ML estimates (not first-principles results):

When DySbO4 in I41/amd is calculated with ML-DFT (r2SCAN), the polaron mass for electrons is 0.57 m_0. When Sr₂YAlS₅ (strontium yttrium aluminum sulfide) in Cmc2₁ is calculated with ML-DFT (r2SCAN), the polaron mass for electrons is 0.79 m_0. When MgSrO2 in P-62m is calculated with ML-DFT (r2SCAN), the polaron mass for electrons is 0.66 m_0. We ran ML-DFT (r2SCAN) on MgZn3F8 in Cm and found that its polaron mass for electrons is 1.20 m_0. When Ag₂SiSeS₂ in Imm2 is calculated with ML-DFT (r2SCAN), the polaron mass for electrons is 0.219 m_0. When Sr6Hg7F26 in Immm is calculated with ML-DFT (r2SCAN), the polaron mass for electrons is 1.34 m_0. When RbLa₂CuSe₄ (rubidium lanthanum copper selenide) in Cmcm is calculated with ML-r2SCAN+rVV10 and r2SCAN, the polaron mass for electrons is 1.17 m_0. We ran ML-DFT (r2SCAN) on LuGa₃O₆ (lutetium gallium oxide) in P-1 and found that its polaron mass for electrons is 0.42 m_0.